Estimates, from a fitted model

Columns: ML-estimated band gap [electronvolts]; ML-estimated coefficient of linear thermal expansion [10⁻⁶/K]
Ti1.92Al0.08N2O, 1.8 8.3
PH8N4F (P4/nbm), 6.2 26.4
NaGaSe2, 2.9 20.7
Pb0.71Sr0.29Se, 1.1 18.5
Cs8Ag8Ge3Se8S6, 2.3 24.8
SrCaCoAs1.7P0.3O8, 3.3 12.3
HoAs0.49P0.51O4, 6.5 5.6
Na3Sc3Cd2Se8, 2.0 16.7
Cs4AgBiPb2Br12, 2.3 28.6
K6Ta0.75Nb3.25S22, 1.9 27.6
Fe2As2O7, 2.6 8.5
Cd1.6Co0.4V2Se3O15, 2.4 11.6
TiGaBr4, 2.0 24.9
Cs2Mg3Se4, 3.6 22.4
NaLaTe4Si, 1.7 18.4
As2BaO8W, 3.5 10.3
Al0.1Ga1.9O3, 5.1 6.6
Tl2Ge(TaO3)2, 2.3 10.0
Ba3Lu2B4O12, 5.7 10.7
HoSbP2O8, 4.8 9.7
K0.99Rb0.01AuSe2, 1.4 28.3
Pb0.44Sr0.56O, 2.7 14.6
Al0.06Ga1.94O3, 5.0 6.5
Cd0.96Be0.04Te, 1.6 5.7